Estimated by a model fitted to DFT

[ML-predicted r2SCAN+rVV10] cubic Ir2P(110)/rhombohedral BaTiO3(11-20) junction (remark: this method failed a lab check: work of separation): work of separation per unit area = 1.44 J/m^2
[ML-predicted r2SCAN+rVV10] cubic AlSb(111)A/trigonal BaMg2Bi2(0001) junction: work of separation per unit area = 0.91 J/m^2
[ML-predicted r2SCAN+rVV10] I4/mmm TiAl3(101) on Fd-3m TiW(110) [bcc (110)]: work of separation per unit area = 3.68 J/m^2
[ML-predicted r2SCAN+rVV10] cubic RbCaF3(100)/trigonal MgCl2(0001) junction: work of separation per unit area = 0.21 J/m^2
[ML-predicted r2SCAN+rVV10] orthorhombic GeSe(001)/rhombohedral Sr3V2O8(01-12) junction: work of separation per unit area = 0.45 J/m^2
[ML-predicted r2SCAN+rVV10] orthorhombic Ru2Si(001)/cubic YMg(100) junction: work of separation per unit area = 3.46 J/m^2
[ML-predicted r2SCAN+rVV10] Fm-3m TaC(100) on P-6m2 MoP(10-11): work of separation per unit area = 3.05 J/m^2
[ML-predicted r2SCAN+rVV10] hexagonal Ni3N(0001)/hexagonal Zr5Si3(0001) junction: work of separation per unit area = 4.37 J/m^2